AuHf on amorphous Al₂O₃, interfacial oxygen 7 nm⁻² / ML-r2SCAN (remark: a learned potential made the glass; this method failed a lab check) / effective work function: 4.14 eV
Ga3Pt on amorphous Al2O3 with 2 O/nm² between them / ML-r2SCAN (remark: a learned potential made the glass; this method failed a lab check) / effective work function: 4.34 eV
crystalline HfVN₂ on amorphous HfO₂, interfacial oxygen 4.5 nm⁻² / ML-r2SCAN (remark: a learned potential made the glass; this method failed a lab check) / effective work function: 4.53 eV
crystalline WZrC₂ on amorphous HfO₂, interfacial oxygen 7 nm⁻² / ML-r2SCAN (remark: a learned potential made the glass; this method failed a lab check) / effective work function: 4.02 eV
CoRh on amorphous ZrO2 / ML-r2SCAN (remark: a learned potential made the glass; this method failed a lab check) / effective work function: 4.68 eV
crystalline Mo₃Re on amorphous Al₂O₃ / ML-r2SCAN (remark: a learned potential made the glass; this method failed a lab check) / effective work function: 4.35 eV
Mo₃Pb on amorphous HfSiO₄ / ML-r2SCAN (remark: a learned potential made the glass; this method failed a lab check) / effective work function: 4.36 eV
Pd₃Ni on amorphous HfO₂ / ML-r2SCAN (remark: a learned potential made the glass; this method failed a lab check) / effective work function: 4.79 eV
crystalline ZrC on amorphous Al₂O₃ / ML-r2SCAN (remark: a learned potential made the glass; this method failed a lab check) / effective work function: 4.32 eV
crystalline Hf₃V on amorphous HfSiO₄ / ML-r2SCAN (remark: a learned potential made the glass; this method failed a lab check) / effective work function: 3.92 eV
Be₃Pt on amorphous HfO₂ / ML-r2SCAN (remark: a learned potential made the glass; this method failed a lab check) / effective work function: 3.65 eV
BeSn on amorphous SiO₂ / ML-r2SCAN (remark: a learned potential made the glass; this method failed a lab check) / effective work function: 4.07 eV